Values estimated by a neural network for real and hypothetical materials.

Within ML-r2SCAN meta-GGA, orthorhombic LiInZr3 in Cmcm, no. 63 is found to have a figure of merit ρλ along the optimal transport axis of 15.8 ×10⁻¹⁶ Ω m².
Within ML-r2SCAN meta-GGA, trigonal Al4Hf9Cu2 in P-3m1, no. 164 is found to have a figure of merit ρλ along the optimal transport axis of 15.5 ×10⁻¹⁶ Ω m².
Within ML-r2SCAN meta-GGA, BaNiGe in P21/c is found to have a figure of merit ρλ along the optimal transport axis of 32.0 ×10⁻¹⁶ Ω m².
triclinic Rh4Ni2Y3 in P-1, no. 2 was studied in ML-r2SCAN meta-GGA, where its figure of merit ρλ along the optimal transport axis equals 14.9 ×10⁻¹⁶ Ω m².
tetragonal Al5PdPt4 in P4/mmm, no. 123 was studied in ML-r2SCAN meta-GGA, where its figure of merit ρλ along the optimal transport axis equals 9.1 ×10⁻¹⁶ Ω m².
Within ML-r2SCAN meta-GGA, monoclinic Al2As4Pd4Pt5W2 in C2, no. 5 is found to have a figure of merit ρλ along the optimal transport axis of 22.8 ×10⁻¹⁶ Ω m².
Within ML-r2SCAN meta-GGA, Sr2Pd4Zn3 in Cmce is found to have a figure of merit ρλ along the optimal transport axis of 20.9 ×10⁻¹⁶ Ω m².
Within ML-r2SCAN meta-GGA, monoclinic Y6GeSe5 in C2/m, no. 12 is found to have a figure of merit ρλ along the optimal transport axis of 16.4 ×10⁻¹⁶ Ω m².
Pt9HfGe2 in P4/mmm was studied in ML-r2SCAN meta-GGA, where its figure of merit ρλ along the optimal transport axis equals 29.7 ×10⁻¹⁶ Ω m².
Within ML-r2SCAN meta-GGA, La3PtSb3Si2 in P-62m is found to have a figure of merit ρλ along the optimal transport axis of 27.4 ×10⁻¹⁶ Ω m².
Within ML-r2SCAN meta-GGA, tetragonal ordered ZrNiCuGa0.5In0.5 in P-4m2, no. 115 is found to have a figure of merit ρλ along the optimal transport axis of 18.3 ×10⁻¹⁶ Ω m².
Within ML-r2SCAN meta-GGA, tetragonal Ga3V4YLa2 in P-4m2, no. 115 is found to have a figure of merit ρλ along the optimal transport axis of 28.8 ×10⁻¹⁶ Ω m².
Within ML-r2SCAN meta-GGA, monoclinic CoAuNi4 in C2/c, no. 15 is found to have a figure of merit ρλ along the optimal transport axis of 8.2 ×10⁻¹⁶ Ω m².
orthorhombic Au2Hf5Si2 in Cmce, no. 64 was studied in ML-r2SCAN meta-GGA, where its figure of merit ρλ along the optimal transport axis equals 16.1 ×10⁻¹⁶ Ω m².
Sc3RhMg2AlGe2 in Amm2 was studied in ML-r2SCAN meta-GGA, where its figure of merit ρλ along the optimal transport axis equals 20.0 ×10⁻¹⁶ Ω m².
Within ML-r2SCAN meta-GGA, rhombohedral Pd4Mg3Ca in R-3m, no. 166 is found to have a figure of merit ρλ along the optimal transport axis of 10.8 ×10⁻¹⁶ Ω m².
orthorhombic Ag7O11As in Fmm2, no. 42 was studied in ML-r2SCAN meta-GGA, where its figure of merit ρλ along the optimal transport axis equals 34.1 ×10⁻¹⁶ Ω m².
Within ML-r2SCAN meta-GGA, orthorhombic Pd11Zr2Ba in Ibam, no. 72 is found to have a figure of merit ρλ along the optimal transport axis of 20.7 ×10⁻¹⁶ Ω m².
orthorhombic FeRhZr2 in Amm2, no. 38 was studied in ML-r2SCAN meta-GGA, where its figure of merit ρλ along the optimal transport axis equals 14.0 ×10⁻¹⁶ Ω m².
La3CrPt3 in C2/m was studied in ML-r2SCAN meta-GGA, where its figure of merit ρλ along the optimal transport axis equals 23.3 ×10⁻¹⁶ Ω m².
tetragonal Rh3Ru3Ga6Mn2La10N14 in P-4m2, no. 115 was studied in ML-r2SCAN meta-GGA, where its figure of merit ρλ along the optimal transport axis equals 33.6 ×10⁻¹⁶ Ω m².
Ba2Y4Ag2Pd3 in R3m was studied in ML-r2SCAN meta-GGA, where its figure of merit ρλ along the optimal transport axis equals 23.0 ×10⁻¹⁶ Ω m².
Within ML-r2SCAN meta-GGA, hexagonal CrZr2PTe in P6_3/mmc, no. 194 is found to have a figure of merit ρλ along the optimal transport axis of 23.0 ×10⁻¹⁶ Ω m².
monoclinic NiSn3Pd in C2/m, no. 12 was studied in ML-r2SCAN meta-GGA, where its figure of merit ρλ along the optimal transport axis equals 11.6 ×10⁻¹⁶ Ω m².